Estimates for ideal, clean interfaces

CoSi(110) grown on Ir(110) by surrogate r²SCAN+rVV10 => work of separation W$_{sep}$ 4.51 J/m2
Pm-3m TbHg(111) on Cmcm BaPd(010) by surrogate r²SCAN+rVV10 => work of separation W$_{sep}$ 1.39 J/m2
Zr$_5$Al$_3$C(10-10) grown on PtSn(10-10) by surrogate r²SCAN+rVV10 => work of separation W$_{sep}$ 2.69 J/m2
Cmcm CrB(010) on P63/mmc Pt2Si3(0001) by surrogate r²SCAN+rVV10 => work of separation W$_{sep}$ 4.12 J/m2
InP(111)A grown on KPrS$_2$(0001) by surrogate r²SCAN+rVV10 => work of separation W$_{sep}$ 0.4 J/m2
MgPd(110) grown on FePt(101) by surrogate r²SCAN+rVV10 => work of separation W$_{sep}$ 3.14 J/m2
FeCo(110) grown on TaMoN(001) by surrogate r²SCAN+rVV10 => work of separation W$_{sep}$ 2.41 J/m2
HfSi(210) grown on cubic C(100) by surrogate r²SCAN+rVV10 (remark: this method failed a lab check: work of separation) => work of separation W$_{sep}$ 2.98 J/m2
Fm-3m Mg2Ge(111) on P21/c Ba2Bi2O5(100) by surrogate r²SCAN+rVV10 => work of separation W$_{sep}$ 0.79 J/m2
CoGe(001) grown on Pt(111) by surrogate r²SCAN+rVV10 => work of separation W$_{sep}$ 3.72 J/m2
LaRh$_2$(111) grown on Ti$_6$Ge$_5$(110) by surrogate r²SCAN+rVV10 => work of separation W$_{sep}$ 3.12 J/m2
CoGe(110) grown on In(110) by surrogate r²SCAN+rVV10 => work of separation W$_{sep}$ 2.24 J/m2